- niobyl arsenate(001) surface in C2/c: ML-r2SCAN E$_{surf}$ 0.84 J/m2
- ordered Ba$_{2.25}$Ca$_{0.75}$SiS$_{5}$(101) surface in Pnma: ML-r²SCAN+rVV10 E$_{surf}$ 0.70 J/m2
- Cu1 Fe3 Pt4(113) surface in P4/mmm: ML-r2SCAN E$_{surf}$ 2.01 J/m2
- Mg2 Mo1 O4(110) surface in Pbca: ML-r²SCAN+U E$_{surf}$ 1.34 J/m2
- Ca1 O6 P1 Sb1(0001) surface in P$\bar{6}$c2: ML-r2SCAN E$_{surf}$ 0.99 J/m2
- Ag4SnTe5 in I4/m, (121) surface: ML-r²SCAN+rVV10 E$_{surf}$ 0.50 J/m2
- ordered SrSmGa$_{0.75}$Al$_{0.25}$O$_{4}$(001) surface in P$\bar{1}$: ML-r2SCAN E$_{surf}$ 1.22 J/m2
- As4 Ca1 Cr2 Mo1 Rh14(011) surface in Imma: ML-r2SCAN E$_{surf}$ 1.76 J/m2